Learned estimates of DFT results.

[ML-DFT (r2SCAN)] GeMoN2 (P63/mmc), (20-21) surface: surface energy σ = 1.4 J/m2